Machine-learning estimates, not calculations

compound & functional & remark & work of separation [J/m²] \\
\hline
Na(100) [Im$\bar{3}$m] grown on Rb$_2$S$_3$(100) [Cmc2$_1$] & ML-predicted r2SCAN+rVV10 & this method failed a lab check: work of separation & 1.2 \\
Pnnm CrB4(101) on I213 Hg3S2Cl2(100) & ML-predicted r2SCAN+rVV10 & this method failed a lab check: work of separation & 1.3 \\
Ni$_3$Sn$_4$(20$\bar{1}$) [C2/m] grown on Ti(10$\bar{1}$0) [P6$_3$/mmc] & ML-predicted r2SCAN+rVV10 & - & 3.5 \\
P21/m NbSe3(10-1) on I4/mmm MoSi2(001) & ML-predicted r2SCAN+rVV10 & - & 0.7 \\
ZrC(100) [Fm$\bar{3}$m] grown on WC(10$\bar{1}$1) [P$\bar{6}$m2] & ML-predicted r2SCAN+rVV10 & - & 3.3 \\
Ti$_2$C(100) [Fd$\bar{3}$m] grown on PbZrO$_3$(001) [Pbam] & ML-predicted r2SCAN+rVV10 & this method failed a lab check: work of separation & 2.9 \\
ScGe$_2$(010) [Cmcm] grown on Tc(0001) [P6$_3$/mmc] & ML-predicted r2SCAN+rVV10 & - & 3.9 \\
P63/mmc Co(0001) on Fm-3m AgCl(100) & ML-predicted r2SCAN+rVV10 & this method failed a lab check: work of separation & 1.2 \\
Fd-3m Ge(110) on P4/nmm LaOF(001) & ML-predicted r2SCAN+rVV10 & - & 0.7 \\
TmIn$_3$(110) [Pm$\bar{3}$m] grown on ZrTe(10$\bar{1}$1) [P$\bar{6}$m2] & ML-predicted r2SCAN+rVV10 & - & 1.9 \\
BaMg$_2$As$_2$(0001) [P$\bar{3}$m1] grown on B$_6$O(10$\bar{1}$1) [R$\bar{3}$m] & ML-predicted r2SCAN+rVV10 & - & 1.8 \\
Dy$_2$O$_2$Te(101) [I4/mmm] grown on Bi$_2$O$_2$Te(101) [I4/mmm] & ML-predicted r2SCAN+rVV10 & - & 1.4 \\
MgSiN$_2$(010) [Pna2$_1$] grown on LaGaO$_3$(110) [Pnma] & ML-predicted r2SCAN+rVV10 & - & 1.8 \\
Cr$_2$AlC(10$\bar{1}$0) [P6$_3$/mmc] grown on ScAl$_3$(110) [Pm$\bar{3}$m] & ML-predicted r2SCAN+rVV10 & - & 2.4 \\
NiO(100) [Fm$\bar{3}$m] grown on SrS(100) [Fm$\bar{3}$m] & ML-predicted r2SCAN+rVV10 & - & 0.7 \\
Mo$_2$C(101) [Pbcn] grown on GaSb(110) [F$\bar{4}$3m] & ML-predicted r2SCAN+rVV10 & this method failed a lab check: work of separation & 2.3 \\
ZrS$_3$(001) [P2$_1$/m] grown on ZnGeN$_2$(010) [Pna2$_1$] & ML-predicted r2SCAN+rVV10 & - & 0.3 \\
Mo$_3$Si(110) [Pm$\bar{3}$n] grown on Cu$_{15}$Si$_4$(110) [I$\bar{4}$3d] & ML-predicted r2SCAN+rVV10 & - & 4.4 \\
B$_6$As(10$\bar{1}$1) [R$\bar{3}$m] grown on ZnSnSb$_2$(110) [I$\bar{4}$2d] & ML-predicted r2SCAN+rVV10 & - & 2.3 \\
Pm-3m FeCo(110) on P-43m Cu3TaTe4(100) & ML-predicted r2SCAN+rVV10 & this method failed a lab check: work of separation & 1.7 \\
V(100) [Im$\bar{3}$m] grown on ScGe(001) [Cmcm] & ML-predicted r2SCAN+rVV10 & - & 3 \\
ScPd$_3$(111) [Pm$\bar{3}$m] grown on TaO$_2$(101) [P4$_2$/mnm] & ML-predicted r2SCAN+rVV10 & - & 2.8 \\
Nb$_5$Te$_4$(100) [I4/m] grown on YB$_6$(111) [Pm$\bar{3}$m] & ML-predicted r2SCAN+rVV10 & - & 0.4 \\
Ni$_2$B(211) [I4/mcm] grown on YSi(001) [Cmcm] & ML-predicted r2SCAN+rVV10 & - & 3 \\